LaVO$_4$ in I4$_1$/amd
functional: ML-HSE06
static dielectric constant κ: 11.8

CdInSbTe in R3m
functional: ML-HSE06
static dielectric constant κ: 12.7

Zn$_2$SnS$_4$ in Imma
functional: ML-r2SCAN
static dielectric constant κ: 13.3

Sr$_3$P$_6$O$_6$N$_8$ in R-3c
functional: ML-r2SCAN
static dielectric constant κ: 10.2

TbBi2O4Br in P4/mmm
functional: ML-r2SCAN
static dielectric constant κ: 24.1

Ca$_4$Mg$_{12}$Si$_3$GeN$_{16}$ in P2$_1$/c
functional: ML-r2SCANh
static dielectric constant κ: 15.4

Mg$_3$ScSi$_6$P$_6$N$_5$ in P2$_1$
functional: ML-r2SCAN
static dielectric constant κ: 11.1

BaCuAlSi$_2$S$_7$ in P6$_3$mc
functional: ML-r2SCAN and r2SCAN+rVV10
static dielectric constant κ: 9.9